Surrogate-model predictions

With ML-predicted r2SCAN+rVV10, we obtain for Ta₂Si(112)/Ta₃B₂(110) a W_sep of 5.01 J m-2. Calculations on cubic TaN(100)/Pd₃B(110) with ML-predicted r2SCAN+rVV10 yield a W_sep of 2.76 J m-2. With ML-predicted r2SCAN+rVV10, we obtain for P-4m2 InGaP2(100) [zincblende (110)] on Pm-3m KMgF3(100) a W_sep of 0.43 J m-2. Calculations on Cu₃Au(110)/SrMoO₄(001) with ML-predicted r2SCAN+rVV10 (remark: this method failed a lab check: work of separation) yield a W_sep of 0.89 J m-2. With ML-predicted r2SCAN+rVV10, we obtain for a film of Pb(111) on NiSi(210) (MnP type) (remark: this method has passed no lab check, and failed one on pairs that react) a W_sep of 1.58 J m-2. With ML-predicted r2SCAN+rVV10, we obtain for Ru(101̄1)/La₂BiO₂(101) a W_sep of 2.36 J m-2. Calculations on LaRh(111)/SnSe(100) [Pnma] with ML-predicted r2SCAN+rVV10 (remark: this method failed a lab check: work of separation) yield a W_sep of 1.37 J m-2. With ML-predicted r2SCAN+rVV10, we obtain for a film of W(110) on YVO₄(100) (zircon type) (remark: this method failed a lab check: a work of adhesion's change between two substrates) a W_sep of 1.4 J m-2. Calculations on cubic ZnS(110)/KF(100) with ML-predicted r2SCAN+rVV10 yield a W_sep of 0.26 J m-2. With ML-predicted r2SCAN+rVV10, we obtain for LaRh(010)/TaSi₂(101̄0) a W_sep of 2.76 J m-2. Calculations on Ta₂AlC(0001)/Ta₂Si(101) with ML-predicted r2SCAN+rVV10 yield a W_sep of 4.78 J m-2. Calculations on ZrC(100)/Nb₃B₄(101) with ML-predicted r2SCAN+rVV10 yield a W_sep of 3.03 J m-2. Calculations on Pm-3m HoMg(110) on Fm-3m NbN(100) with ML-predicted r2SCAN+rVV10 yield a W_sep of 2.57 J m-2. With ML-predicted r2SCAN+rVV10, we obtain for NdAlO₃(101̄4)/Rh₂O₃(010) a W_sep of 2.61 J m-2. Calculations on Ta₂B(001)/SrS(100) with ML-predicted r2SCAN+rVV10 (remark: this method failed a lab check: work of separation) yield a W_sep of 1.21 J m-2. Calculations on CoGe₂(110)/ScAlN₂(010) [wurtzite (10-10)] with ML-predicted r2SCAN+rVV10 (remark: this method failed a lab check: work of separation) yield a W_sep of 2.04 J m-2. With ML-predicted r2SCAN+rVV10, we obtain for TaS₂(0001)/SiTe₂(0001) a W_sep of 0.35 J m-2. With ML-predicted r2SCAN+rVV10, we obtain for Pt(111)/Rb₂Se(110) (remark: this method failed a lab check: work of separation) a W_sep of 1.22 J m-2. Calculations on Im-3m K(100) on P63mc ZnO(10-10) with ML-predicted r2SCAN+rVV10 (remark: this method failed a lab check: work of separation) yield a W_sep of 0.86 J m-2. With ML-predicted r2SCAN+rVV10, we obtain for AuI(001)/GaTe(201̄) a W_sep of 0.17 J m-2. Calculations on Pd₂Ge(101̄0)/Pt₂Si₃(0001) with ML-predicted r2SCAN+rVV10 yield a W_sep of 2.79 J m-2. With ML-predicted r2SCAN+rVV10, we obtain for Ni₃S₂(213̄1)/Gd₂BiO₂(103) a W_sep of 1.45 J m-2. Calculations on RhTe(101̄0)/MnPd(101) with ML-predicted r2SCAN+rVV10 yield a W_sep of 2.07 J m-2. With ML-predicted r2SCAN+rVV10, we obtain for Au(110)/Nb₃Si₂(110) a W_sep of 3.65 J m-2. With ML-predicted r2SCAN+rVV10, we obtain for Cd(0001) on ThO2(110) (fluorite structure) (remark: this method failed a lab check: a work of adhesion's change between two substrates) a W_sep of 0.68 J m-2. Calculations on SrHg(111)/Mo₂GaC(0001) with ML-predicted r2SCAN+rVV10 yield a W_sep of 2.3 J m-2. With ML-predicted r2SCAN+rVV10, we obtain for RuSb₂(101)/BaZrO₃(100) a W_sep of 1 J m-2. Calculations on tetragonal HfO₂(100)/K₂PdCl₄(201) with ML-predicted r2SCAN+rVV10 yield a W_sep of 0.56 J m-2. With ML-predicted r2SCAN+rVV10, we obtain for HfB₂(0001)/Ta₂AlC(0001) a W_sep of 7.87 J m-2. Calculations on TaAs(103)/Bi(011̄2) with ML-predicted r2SCAN+rVV10 yield a W_sep of 0.78 J m-2. Calculations on LaZn₅(101̄0)/CaHCl(001) with ML-predicted r2SCAN+rVV10 (remark: this method failed a lab check: work of separation) yield a W_sep of 0.35 J m-2. Calculations on I4/mmm WSi2(101) on R-3m SnSb2Te4(0001) with ML-predicted r2SCAN+rVV10 (remark: this method failed a lab check: work of separation) yield a W_sep of 0.67 J m-2.